Within ML-r2SCAN+rVV10, amorphous Ga39Ti36Sn25 oxide (remark: a learned potential made the glass) is found to have an elastic modulus of 121 GPa.